These calculated values have been blurred a little, so none is exact

ordered Hf0.5Zr0.5O2 (Pc), pair made of a W substitutional on Hf and a Mg substitutional on Hf, alloy with ordered site occupancy / approximate HSE / complex binding energy (Mg_Hf′′ + W_Hf^{×} -> (Mg_Hf-W_Hf)′′, energy released on pairing): 0.03 eV
alpha-quartz SiO2, pair made of a vacant O site and a C substitutional on O / approximate HSE (remark: C_O–v_O(+2) has rearranged away from the named sites; the host may rearrange around C_O–v_O(+2); a lower state of C_O–v_O(+2) may be missing; C_O–v_O(+2) may not be converged; C_O–v_O(+1) has rearranged away from the named sites) / (+2/+1) double donor level below the conduction band: 6.25 eV
wurtzite AlN, pair made of an Y substitutional on Al and a S substitutional on N / approximate HSE / complex binding energy (S_N^{×} + Y_Al^{×} -> (S_N-Y_Al)^{×}, energy released on pairing): 0.38 eV
Si3N4 (P63/m), As migration by the vacancy mechanism, β-phase, on N's site, paired with a vacancy of N, charge +1 / approximate r²SCAN / migration barrier along [0 0 1]: 4.98 eV